To the reader: each result here is what a machine-learned model estimates the named functional would give, not a calculation or measurement. Some random noise has been added.

The ML-HSE06 prediction for the incremental binding energy (separate cluster and interstitial minus the combined complex, all neutral) of the Na interstitial held at a vacancy whose nearest neighbours include one Sn in diamond cubic Si (Fd-3m) is 1.7 eV.
Next is the Be-on-Si substitution at the boundary between Si(001) and a film of Rh (remark: an idealized interface), where ML-r2SCAN puts the dopant segregation energy (best interface site relative to the semiconductor interior, negative if the interface is preferred) at about -1.6 eV.
As for diamond cubic elemental silicon (Fd-3m, cubic) containing the Fe interstitial attached to a cluster of two Sn substituted next to a vacancy, the incremental binding energy (separate cluster and interstitial minus the combined complex, all neutral) with ML-HSE06 comes out at 2.04 eV.
If you need the binding energy (positive if they attract) (between neutral defects) for a Nb interstitial defect next to a Co interstitial defect in zincblende SiGe (F-43m, ordered alloy), ML-HSE06 gives 1.2 eV.
For As on O's site next to interstitial F in monoclinic HfO2 (P21/c), the pairing energy for neutral pair from neutral constituents (> 0 is attractive) at the ML-HSE06 level of theory is 1.7 eV.
Note that the ML-r2SCAN solute segregation energy (energy with the dopant at its preferred interface site less that with it in the semiconductor) for the Ni_i defect at the plane of contact between Hf3Ge2 and Si(001) (remark: an idealized interface) is -0.6 eV.
According to ML-HSE06, the binding energy for one F atom adsorbed on the sheet adjacent to Si substituting for S in single-layer WS2 (remark: all defects neutral) equals 3.7 eV.
Here the binding energy E_b for neutral pair from neutral constituents (isolated defects minus complex) for Bi on Si's site next to interstitial Sc in α-quartz SiO2 (P3221) is given by ML-HSE06 as 5.3 eV.
In this work, the binding energy (positive if they attract) (between neutral defects) for Ca at the Ga position adjacent to Bi at the Ga position in GaP at the ML-HSE06 level is 2.17 eV.
